Source of all values: a machine-learned model estimating the named method's output, not calculations or measurements. Some random noise has been added.

The predicted relaxed work of separation (cost per unit area of detaching the film, with the impurity on the more favourable face) for an overlayer of In(101) on Mo-ended Mo2B(001) (CuAl2 structure) with B at 1.25 monolayer coverage at the buried interface (remark: this method has passed no lab check, and failed one on pairs that react), using ML-estimated r2SCAN+rVV10, is about 1.7 J/m2.
The ML-estimated r2SCAN+rVV10 data give the relaxed work of separation for N-ended tungsten carbide-type TaN(0001) coated with CuZn(110), with S at 11.4 atoms per nm² at the boundary (remark: this method has passed no lab check, and failed one on pairs that react) as 0.37 J/m2.
What does ML-estimated r2SCAN+rVV10 give for the interfacial work of separation of the Rh(111)/olivine-type BeAl2O4(100) stack with 8.3e14 Cl atoms per square centimetre between the layers (remark: this method failed a lab check: a work of adhesion's change between two substrates)? 0.8 J/m2.
ML-estimated r2SCAN | the Ta(110)/wurtzite-type GaN(10-10) boundary decorated with Mg at a dose of 3.0e14 cm^-2 (remark: not checked against measurements) | relaxed work of adhesion | 2.1 J/m2
For reference, the ML-estimated r2SCAN interfacial work of separation (both surfaces relaxed, impurity retained by the one that binds it more strongly) for Au(111) on C40-type NbSi2(11-21) with 1.2e15 C atoms per square centimetre between them (remark: not checked against measurements) is 0.18 J/m2.
The relaxed work of separation for the CuPd(110)/WO2(100) (tugarinovite structure) interface after the addition of S at 0.83 monolayer coverage (remark: not checked against measurements), according to ML-estimated r2SCAN, is 1.5 J/m².
For reference, the ML-estimated r2SCAN relaxed work of separation for the TiN(001)-on-CoSi(110) (FeSi structure) interface carrying Cl at 12.0 atoms per nm² (remark: not checked against measurements) is about 0.96 J/m2.
